crystal  symmetry  system  functional  remark  result
BaGd2Sc2O7  P42/mnm  -  ML-r²SCAN and HSE06  -  low-frequency dielectric constant 22
SrInCuS3  Cmcm  -  ML-r²SCAN  -  predicted band-gap energy 0.8 eV
C9H14N4NiS4  P-1  -  ML-r²SCAN+rVV10  -  predicted band-gap energy 1.3 eV
Pd(001) on AlN(11−20) (wurtzite structure)  -  -  ML-r²SCAN+rVV10 with HSE06 band edges  -  n-type Schottky barrier 3.5 eV
ScMgZr2N  P4/mmm  Mg_Zr + Zr_Mg antisite pair, charge: 0  ML-r²SCAN  -  ΔE for site exchange of a nearby atom pair 1.3 eV
Ba7RaGe8O24  P21  -  ML-r²SCAN  -  electronic dielectric constant 3.1
1L ZrSe2 contacted by Ir(110)  -  -  ML-r²SCAN+rVV10 with HSE06 band edges  this method failed a lab check  n-type Schottky barrier 0.5 eV
GdPaO4  R-3m  -  ML-HSE06 with spin-orbit coupling where it matters, over all directions  -  CBM effective mass 2.7 m_e
ordered Cs0.8Na0.2I  I4  -  ML-r²SCAN+rVV10  -  CBM effective mass 0.4 m_e
Al0.3125Ga0.6875P0.8125Sb0.1875/In0.9375Ga0.0625P on GaAs(001)  -  -  ML-HSE06+SOC  this method failed a lab check  valence band step from In0.9375Ga0.0625P to Al0.3125Ga0.6875P0.8125Sb0.1875 0.2 eV
Ir(SH)S  R3m  (11-23) surface  ML-r²SCAN+rVV10  -  ionization potential 5.3 eV
cubic PrN(100) on tetragonal SrWO4(001), lattice match 4  -  -  ML-r²SCAN+rVV10  this method failed a lab check  work of separation (WoS) 0.7 J m⁻²
ScZrSbO6  P21212  -  ML-r²SCAN+U  without LO-TO splitting  highest phonon wavenumber at q = 0 (without LO–TO splitting) 772 cm^-1
a-Si-Ag-Ta (34 at.% Ag and 3 at.% Ta, balance Si)  -  -  ML-r²SCAN with HSE06's shift  a learned potential made the glass; this method failed a lab check  predicted optical band gap (Tauc) 1.2 eV
Ba2BrClF2  I212121  at a temperature of 300 K  ML-r²SCAN+rVV10  -  isotopically pure κph 1.9 W m⁻¹ K⁻¹
1L PtTe2 contacted by Nb(110)  -  -  ML-r²SCAN+rVV10 with HSE06 band edges  this method failed a lab check  n-type Schottky barrier 1.0 eV
EuCrO4(OH)  P21/c  -  ML-r²SCAN  -  mh* 10 m_e
AgInGeTe4  I-4  point defect Sn_In  ML-r²SCAN+rVV10 with HSE06 band edges  further charges may be stable  (0/+1) CTL above the VBM 0.9 eV
WFeGe  Pnma  (013) slab  ML-r²SCAN  -  electron work function 4.5 eV
Li4AuBi2  R-3m  -  ML-HSE06  -  predicted band-gap energy 0.0 eV
SrAl2TeO3  P42nm  -  ML-HSE06  -  predicted band-gap energy 3.0 eV
ZrCl2 homobilayer  -  -  ML-r²SCAN+rVV10  this method failed a lab check  reversible work of separation per unit interface area 0.25 J m⁻²
YHf3Be4Ge4  P-6m2  -  ML-PBEsol  -  K0 131 GPa
Sm3Ge2O6Cl5  C2/m  point defect V_Sm×, Sm-rich chemical potentials  ML-r²SCAN  -  E_f 14.3 eV